Surrogate-model predictions

Q: What does estimated HSE06 give for the first-neighbour pair formed by Mg at a site normally held by Hf and the O_i defect in monoclinic HfO2 (remark: shallow levels aren't counted)?
A: The E_C − ε(+1/0) is 4.86 eV.

Q: What does estimated HSE06 give for a Be atom at an interstitial site beside B substituting for C in 4H-SiC (P63mc)?
A: The pair binding energy for a Fermi level at the conduction band's bottom is 0.4 eV.